Surrogate-model predictions

ML-predicted HSE predicts that a Li–Sc defect pair (Li_Ga–Sc_Ga) in monoclinic gallium oxide (remark: shallow levels aren't counted) has an ε(0/+) − Ev of 1.03 eV.

ML-predicted HSE predicts that B on Si's site next to Mg on Zr's site in ZrSiO4 (I41/amd) has a complex binding energy for (B_Si-Mg_Zr)⁺ formed from B_Si⁺ + Mg_Zr⁰ (energy released on pairing) of 1.14 eV.

estimated r²SCAN gives Au migration by the interstitial mechanism in SiC (F-43m) (3C, charge -1) a migration barrier of 1.81 eV.

estimated HSE gives Sn on Ga's site next to interstitial Na in wurtzite GaN (P63mc) (remark: shallow levels aren't counted) an ε(0/2+) − Ev of 3.08 eV.

ML-predicted HSE gives a Mg–Ni defect pair (Mg_Hf–Ni_i) in monoclinic hafnium oxide (remark: shallow levels aren't counted) an ε(0/+) − Ev of 1.79 eV.

estimated HSE predicts that a F–Mn defect pair (F_O–Mn_Hf) in monoclinic ordered Hf0.5Zr0.5O2 (Pc) (ordered arrangement of the alloy atoms) (remark: shallow levels aren't counted) has an ε(−/0) − Ev of 2.61 eV.

estimated HSE predicts that a Cr–H defect pair (Cr_i–H_i) in cubic diamond (carbon) has a complex binding energy for (Cr_i-H_i)⁰ formed from Cr_i⁺ + H_i⁻ (energy released on pairing) of 3.37 eV.

estimated HSE predicts that a F–Se defect pair (F_O–Se_O) in cubic indium oxide has a complex binding energy for (F_O-Se_O)⁵⁺ formed from F_O⁺ + Se_O⁴⁺ (energy released on pairing) of -1.03 eV.